Estimated by a model fitted to DFT

When a pair made of a substitutional Mg impurity at the Si site and a substitutional As impurity at the Si site in 4H-carborundum (No. 186) is calculated with ML-HSE06, the binding energy (positive if they attract) (As_Si(+1) + Mg_Si(0) → As_Si–Mg_Si(+1)) is 0.17 eV.
We ran ML-estimated HSE06 on vacancy-assisted diffusion of substitutional Ta on Zn sites in zinc-blende ZnSe (q = -1) and found that its migration barrier is 1.69 eV.
We ran surrogate r²SCAN on P_{i} diffusion in corundum aluminum(III) oxide (q = +3) and found that its migration barrier is 2.9 eV.
We ran surrogate HSE06 on a pair made of interstitial H and interstitial Cu in ZB gallium monoarsenide (remark: shallow levels aren't counted) and found that its transition level below conduction band (+2/0) is 0.98 eV.
We ran estimated HSE06 on a pair made of a substitutional C impurity at the O site and a substitutional C impurity at the In site in bixbyite diindium trioxide (No. 206) and found that its binding energy (positive if they attract) (C_In(+1) + C_O(+2) → C_In–C_O(+3)) is 2.87 eV.
We ran ML-HSE06 on a pair made of a Hf vacancy defect and a substitutional N impurity at the O site in baddeleyite-type hafnium(IV) oxide and found that its binding energy (positive if they attract) (N_O(+4) + v_Hf(0) → N_O–v_Hf(+4)) is 4.93 eV.
We ran estimated HSE06 on a pair made of a native O interstitial and a substitutional Zn impurity at the Si site in α-quartz silicon(IV) oxide and found that its binding energy (positive if they attract) (Zn_Si(-2) + O_i(-2) → Zn_Si–O_i(-4)) is -2.33 eV.
When Br_{i} diffusion in fluorite-type calcium difluoride (q = -1) is calculated with estimated r²SCAN, the migration barrier is 0.76 eV.